Surrogate-model predictions

{"compound": "zinc-blende ZnSe", "system": "Co_i in the +1 charge state", "method": "surrogate r2SCAN", "activation energy for migration [eV]": 0.43}
{"compound": "4H-SiC", "system": "Ti_Si–V_Si complex [0]", "method": "ML-r2SCAN", "migration barrier [eV]": 5.32}